Surrogate-model predictions

cubic strontium selenide (100)/tetragonal potassium uranate (001) stack
functional: ML-estimated r2SCAN+rVV10
work of interfacial separation: 0.71 J/m²

Fm-3m Cu(111) on I41md TaP(103)
functional: ML-estimated r2SCAN+rVV10
work of interfacial separation: 2.91 J/m²

orthorhombic SrSn(010)/chalcopyrite magnesium germanium arsenide (110) stack
functional: ML-estimated r2SCAN+rVV10
remark: this method failed a lab check: work of separation
work of interfacial separation: 0.84 J/m²

cubic HfW₂(100)/tetragonal CuMnAs(001) stack
functional: ML-estimated r2SCAN+rVV10
work of interfacial separation: 4.51 J/m²

CsCl-type PrHg(111)/orthorhombic iridium monosilicide (101) stack
functional: ML-estimated r2SCAN+rVV10
work of interfacial separation: 2.76 J/m²

tetragonal titanium trialuminide (001)/tetragonal V₃B₂(100) stack
functional: ML-estimated r2SCAN+rVV10
work of interfacial separation: 4.62 J/m²

monoclinic tantalum ditelluride (20-1)/fcc cobalt(110) stack
functional: ML-estimated r2SCAN+rVV10
work of interfacial separation: 1.56 J/m²

hexagonal PtSn(10-10)/L-Mg₂NF(101) stack
functional: ML-estimated r2SCAN+rVV10
remark: this method failed a lab check: work of separation
work of interfacial separation: 1.22 J/m²

Pmmn Ag3Sn(001) on C2/m TiO(001)
functional: ML-estimated r2SCAN+rVV10
work of interfacial separation: 1.95 J/m²

P4/mmm FePt(001) on P63/mcm Hf5Ge3(10-10)
functional: ML-estimated r2SCAN+rVV10
work of interfacial separation: 4.74 J/m²

tetragonal Zr₉S₂(001)/orthorhombic CsCuO(100) stack
functional: ML-estimated r2SCAN+rVV10
remark: this method failed a lab check: work of separation
work of interfacial separation: 1.35 J/m²

perovskite NdRhO₃(100)/tetragonal thallium indium diselenide (110) stack
functional: ML-estimated r2SCAN+rVV10
work of interfacial separation: 1.18 J/m²

hexagonal tantalum disulfide (0001)/cubic cadmium selenide (111)A stack
functional: ML-estimated r2SCAN+rVV10
remark: this method failed a lab check: work of separation
work of interfacial separation: 0.37 J/m²

Im-3m V(100) on P63/mmc SrIn2P2(0001)
functional: ML-estimated r2SCAN+rVV10
remark: this method failed a lab check: work of separation
work of interfacial separation: 2.24 J/m²

I41/amd BaCu2O2(100) on Pnma YScO3(110)
functional: ML-estimated r2SCAN+rVV10
work of interfacial separation: 1.67 J/m²

orthorhombic diniobium carbide (100)/orthorhombic cesium peroxide (011) stack
functional: ML-estimated r2SCAN+rVV10
remark: this method failed a lab check: work of separation
work of interfacial separation: 2.99 J/m²